Estimates, from a fitted model

For each compound: ML-estimated lattice parameter a [ångströms]; ML-estimated enthalpy of formation from the elements [eV/atom]; ML-estimated total thermal conductivity [W/(cm K)]; ML-estimated highest optical phonon frequency [cm^-1]; ML-estimated volume per atom [Å³]
Nd3CoBi5 (space group P63/mcm) is 9.22, -0.74, 0.069, 170, 27.3
YbRu3Mn2 (space group P6/mmm) is 5.924, -0.17, 0.11, 280, 15.58
KCoAs (space group P4/nmm) is 4.122, -0.39, 0.061, 310, 24.0
Cd3Gd0.98Nd0.02InS6 (space group R-3c) is 8.18, -1.11, 0.012, 340, 23.0
PrRu2B2Si (space group I4/mmm) is 4.137, -0.65, 0.18, 680, 14.26
CeTl11 (space group I41/amd) is 8.04, -0.09, 0.14, 120, 28.4
RbNbN2 (space group Fd-3m) is 6.85, -0.90, 0.053, 950, 19.78
WGaNi2 (space group Fm-3m) is 5.827, -0.19, 0.14, 210, 12.60
rubidium magnesium iodide (RbMgI3) (space group P63/mmc) is 8.08, -1.48, 0.0052, 250, 38.8
YFe0.5Cu1.5Si2 (space group I4/mmm) is 4.077, -0.57, 0.31, 430, 15.62
SnMn2O3F2 (space group P31m) is 6.083, -2.32, 0.040, 640, 12.36
Y0.2Ga0.8N (space group P63mc) is 3.860, -0.88, 0.09, 720, 12.47
YTa6O6 (space group P6/mmm) is 5.789, -2.21, 0.11, 620, 12.91
Y6MgAl7Fe2Si4 (space group P4/mbm) is 9.17, -0.64, 0.031, 400, 18.98
Ce3AlFeS7 (space group P63) is 10.12, -1.95, 0.013, 440, 22.0
Zr9BSi4 (space group P63/mmc) is 7.87, -0.83, 0.15, 460, 18.65
Ba2HgO6Re (space group Fm-3m) is 8.12, -2.19, 0.016, 750, 15.08
NaLaBr4 (space group Fm-3m) is 8.45, -2.16, 0.0080, 170, 31.7
Ni0.79Cr0.21 (space group Fm-3m) is 4.858, 0.00, 0.29, 270, 11.08
YGeCu2 (space group Fm-3m) is 6.80, -0.52, 0.22, 210, 16.65
In2Ga3Si3O12 (space group Ia-3d) is 12.20, -2.48, 0.031, 1100, 12.03
Rb3Ho2F9 (space group R-3c) is 7.45, -3.80, 0.017, 480, 18.28
Mn1.935Fe0.215Ir5B2 (space group P4/mbm) is 10.01, -0.34, 0.10, 500, 12.35
Na4Ag9O3 (space group I23) is 8.66, -0.47, 0.023, 380, 17.37
TaAgH6 (space group P42/mcm) is 4.896, 0.13, 0.12, 2100, 8.30
Dy3AlZnSe7 (space group P63) is 9.76, -1.67, 0.008, 350, 23.8
LiCr4O8 (space group I4/m) is 7.54, -2.22, 0.040, 700, 9.79
CeTaPd11 (space group I4/mmm) is 6.61, -0.38, 0.21, 230, 15.68
MoS0.24Se1.76 (space group P63/mmc) is 3.274, -0.81, 0.21, 410, 19.82
Tb0.97Dy0.03 (space group P63/mmc) is 3.881, -0.07, 0.074, 130, 32.0
LaCu2Sb2 (space group P-3m1) is 4.457, -0.62, 0.20, 180, 22.3
Ba3Cr2O6 (space group I4/mmm) is 4.649, -2.75, 0.021, 620, 15.40